Machine-learning estimates, not calculations

When Cd on Hf's site next to Te on O's site in baddeleyite-type HfO2 is calculated with ML-HSE06 (remark: shallow levels aren't counted), the 0/-2 level relative to the VBM is 2.64 eV.